ML-r2SCAN+rVV10 predicts that 1L Bi₂Se₃ in contact with HfSiS has an unrelaxed work of adhesion of 0.30 J/m². ML-HSE gives SiAsS glass (atomic ratio Si:As:S = 5:9:86) (remark: a learned potential made the glass) an estimated band gap excluding tail states of 3.16 eV. ML-r2SCAN+rVV10 with HSE06 band edges predicts that C2/m BaBiO₃(101̄) on a P4̄3m Cu₃VS₄(110) substrate has a valence band lineup (BaBiO₃ measured from Cu₃VS₄) of 0.11 eV. ML-r²SCAN predicts that Ti₁₂NbRh₂CN₈ [#139] has a ΔEf of -1.58 eV per atom.